ML estimates for real and hypothetical materials (not simulated directly)

Tb₃GdSc₆Si₈ [P2₁/c, #14] by ML-DFT-r2SCAN => Debye temperature 424 K
LaHfZrAu₃ [C2, #5] by ML-DFT-r2SCAN => Debye temperature 187 K
Rh₇Te [Fm3̄m, #225] by ML-DFT-r2SCAN => Debye temperature 425 K
SbCu₄Cd [F4̄3m, #216] by ML-DFT-r2SCAN => Debye temperature 286 K
Sr2LaTeO6 [P-1] by ML-r2SCAN+U => Debye temperature 370 K
Y4TiSi2O9F6 [Cmcm] by ML-DFT-r2SCAN => Debye temperature 557 K
Ta2NiPd6 [P42/mnm] by ML-DFT-r2SCAN => Debye temperature 330 K
NbAu4Al3 [I4/mmm] by ML-DFT-r2SCAN => Debye temperature 232 K
La₂Ta₃O₈S₂ [Pnnm, #58] by ML-DFT-r2SCAN => Debye temperature 411 K
Zr3Ir2Zn [Fd-3m] by ML-DFT-r2SCAN => Debye temperature 272 K
Ba₂Ra₂BiSbSe [I4mm, #107] by ML-r2SCAN+rVV10 => Debye temperature 154 K
MnBi₂ [P4₃2₁2, #96] by ML-r2SCAN+rVV10 => Debye temperature 154 K
Sc₂CoRh₅B₂ [P4/mbm, #127] by ML-DFT-r2SCAN => Debye temperature 470 K
CaBaPdGa [F-43m] by ML-DFT-r2SCAN => Debye temperature 154 K
LaPu₃Cu₄Sn₁₂ [Im3̄, #204] by ML-DFT-r2SCAN => Debye temperature 233 K
Ti5Sb3P [P63/mcm] by ML-DFT-r2SCAN => Debye temperature 403 K
Sc₂HfSn₃ [Aea2, #41] by ML-DFT-r2SCAN => Debye temperature 268 K
Ga2Hf2Rh3 [R-3m] by ML-DFT-r2SCAN => Debye temperature 301 K
Ge₂H₄N₈O₂Zn [C2/c, #15] by ML-r2SCAN+rVV10 => Debye temperature 388 K
BaAuScSe₃ [P2₁/m, #11] by ML-DFT-r2SCAN => Debye temperature 213 K
MgZr₄TiSi₄ [P4/m, #83] by ML-DFT-r2SCAN => Debye temperature 534 K
Sc₄ZnAlN₂ [P6̄m2, #187] by ML-DFT-r2SCAN => Debye temperature 548 K
AgAu₄Zn₇ [P1̄, #2] by ML-DFT-r2SCAN => Debye temperature 211 K
Cr₂Co₃Si₈Sn₄Ru [Pm, #6] by ML-DFT-r2SCAN => Debye temperature 467 K
Mn₂Rh₃Si [Cmmm, #65] by ML-DFT-r2SCAN => Debye temperature 453 K
Zn₃Pt₂Ga₂ [C2/m, #12] by ML-DFT-r2SCAN => Debye temperature 262 K
La₄Ni₃Pd [Pmm2, #25] by ML-DFT-r2SCAN => Debye temperature 157 K
LaRuPd₂Ga₄ [R3̄m, #166] by ML-DFT-r2SCAN => Debye temperature 313 K
RhCoSi [P4/nmm] by ML-DFT-r2SCAN => Debye temperature 451 K
Sr₂Si₂Os₈Rh₉ [P4/mmm, #123] by ML-DFT-r2SCAN => Debye temperature 342 K
Ga₃PdAu₄ [Pmmm, #47] by ML-DFT-r2SCAN => Debye temperature 162 K
TeS2 [P1] by ML-r2SCAN+rVV10 => Debye temperature 157 K